Calculated results with some random noise added

monoclinic HfO2 [P21/c], C on O's site next to In on Hf's site / approximate HSE06 (remark: the host may rearrange around C_O–In_Hf(+5); the host may rearrange around C_O(+6); C_O(+6) may not be converged) / stabilization energy of the pair in C_O(+6) + In_Hf(-1) → C_O–In_Hf(+5) 1.76 eV